README: all listed values are machine-learned estimates of what the stated method would give and should not be cited as calculations or measurements. Some random noise has been added.

If ML-HSE06 is used for interstitial platinum held at a vacancy decorated with one As on adjacent substitutional sites in Si, the resulting trapping energy (energy released when the neutral cluster binds one more neutral interstitial) is 4.8 eV.
For the Mn-Cr pair (Mn_Ge–Cr_Si) in zinc-blende SiGe (ordered arrangement of the alloy atoms), the complex binding energy (energy cost of separating the pair) for neutral pair from neutral constituents at the ML-HSE06 level of theory is 2.31 eV.
The value we adopt for the ML-HSE06 stepwise interstitial binding energy of an extra tantalum atom between lattice sites trapped by a single CV defect in diamond-cubic Ge (Fd-3m) (remark: all defects neutral) is 4.7 eV.
Property: stepwise interstitial binding energy; system: carbon at an interstitial site attached to a complex of one vacancy and one Sn on adjoining lattice sites in Si (remark: all defects neutral); ML-HSE06 value: 5.1 eV.
If ML-HSE06 is used for a complex of interstitial ruthenium and an yttrium substitutional on germanium in zinc blende GeSi (ordered alloy), the resulting E_bind for neutral pair from neutral constituents (> 0 is attractive) is 2.4 eV.
The binding energy (neutral pair from neutral constituents, positive = bound) for a Ta–Ga defect pair (Ta_i–Ga_Ge) in diamond-cubic Ge, according to ML-HSE06, is 0.8 eV.
Evaluating the stepwise interstitial binding energy for the vacancy-centred CV cluster in Ge after capturing an extra boron atom between lattice sites (remark: all defects neutral) with ML-HSE06 gives 5.0 eV.
Applied to a platinum substitutional on germanium neighboring an indium substitutional on silicon (Pt<sub>Ge</sub>–In<sub>Si</sub>) in zinc-blende SiGe (chemically ordered alloy), ML-HSE06 gives the E<sub>bind</sub> (neutral defects, energy released on pairing) as about 0.5 eV.
At the ML-HSE06 level, the E_bind (neutral defects, positive means attraction) for interstitial Na next to interstitial Ni in zinc-blende SiGe (F-43m, an ordered alloy) is 1.10 eV.
In the ML-HSE06 description of diamond cubic silicon (No. 227) containing the Hf_i defect attached to the dopant-decorated vacancy In3V, the interstitial trapping energy (energy before capture minus energy after, neutral charge states throughout) is 1.6 eV.
With the ML-HSE06 functional, the binding energy of the complex for neutral defects (energy cost of separating the pair) for interstitial C next to interstitial Nb in zinc-blende SiGe (F-43m, an ordered alloy) works out to 1.6 eV.
ML-HSE06 | a Ti–F defect pair ($\mathrm{Ti_{Ge}}$–$\mathrm{F_{i}}$) in germanium | pairing energy (energy released on pairing) for neutral defects | about 2.09 eV
Result for the Ga–B complex (Ga_{Ge}–B_{Si}) in zinc-blende SiGe (an ordered alloy), ML-HSE06 level, binding energy Eb (neutral defects, isolated defects minus complex): about 0.3 eV.
The ML-HSE06 data give the incremental binding energy (separate cluster and interstitial minus the combined complex, all neutral) for the N_i defect attached to a cluster of three Mg substituted next to a vacancy in diamond-cubic Ge (Fd-3m, #227) as 4.65 eV.
Going by ML-HSE06, the binding energy (positive if they attract) (between neutral defects) for the Sr_Si–Ta_Si pair in silicon should be about 3.72 eV.
The pair binding energy (neutral pair from neutral constituents, positive means attraction) obtained with ML-HSE06 for interstitial Cu next to interstitial Ta in diamond cubic Si (Fd-3m) is 0.92 eV.
